ML-r2SCAN predicts that an amorphous SiO2/HfO2 stack with an oxide layer whose cations are 75% calcium and 25% boron (remark: a learned potential made the glass; this method failed a lab check; the HfO2 is largely crystalline) has a threshold voltage shift of -0.72 V.
ML-r2SCAN+rVV10 predicts that amorphous Sb92Ga8 oxide (remark: a learned potential made the glass) has a Young's modulus E of 78 GPa.
ML-r2SCAN+rVV10 with HSE06 band edges gives a RuAl(110)/InTaO4(010) (wolframite structure) stack a Schottky barrier Φn of 1.6 eV.
ML-HSE06 predicts that LuYCr2O8 in F222, no. 22 has an estimated band-gap energy of 1.9 eV.
ML-r2SCAN+rVV10 predicts that BaMoO3(110) [Pm-3m] on a MoSe2(0001) [P63/mmc] substrate (remark: this method failed a lab check) has a separation work of 0.4 J/m^2.
ML-r2SCAN predicts that a crystalline MoNi electrode on a-Al2O3 (remark: a learned potential made the glass) has a W_sep (unrelaxed) of 2.3 J/m^2.
ML-r2SCAN gives a neutral S monovacancy in Dy5PS5 in C2/m, no. 12 (sulfur chemical potential at its upper limit) an E_f of 5.0 eV.
an ML model of the study of adsorption in HSE06 (starting from r2SCAN+rVV10's structures) predicts that the (010) facet of ThCd5 in Cmmm, no. 65 has an energy of adsorption of CO from the Heyd–Scuseria–Ernzerhof (HSE06) functional of -0.4 eV.
ML-LDA gives La3SbPN in P21/m, no. 11 an estimated band-gap energy of 0.0 eV.
an ML model of a dielectric-dependent hybrid with spin–orbit coupling predicts that β-Ga2O3/β-Al1.25Ga0.75O3, coherently strained to (010)-oriented β-Al1.25In0.25Ga0.5O3 (remark: this method failed a lab check) has a valence band offset Ev(β-Ga2O3) − Ev(β-Al1.25Ga0.75O3) of 0.1 eV.
ML-r2SCAN predicts that NVRuPt in Pmmm, no. 47 has a formation energy per atom of -0.5 eV/atom.
ML-r2SCAN gives MgV5Mo2 in I4/mmm, no. 139 a compression modulus of 149 GPa.
ML-r2SCAN+rVV10 with HSE06 band edges predicts that monolayer MoSSe (Se side down) on Hf(0001) (remark: this method failed a lab check) has a Schottky barrier Φn of 0.8 eV.
ML-r2SCAN, quasi-harmonic to first order gives Ti5Ga3S in P63/mcm, no. 193 a r2SCAN-calculated average linear thermal expansivity at T = 300 K of 10 ×10⁻⁶ K⁻¹.
ML-r2SCAN+rVV10 gives monolayer GaSe on Hf(0001) a Wad (unrelaxed) of 4.3 J/m^2.
ML-HSE06 gives the (001) facet of Sr6(O2)7 in P-1, no. 2 (from the bulk band edges) an ionisation energy of 5.6 eV.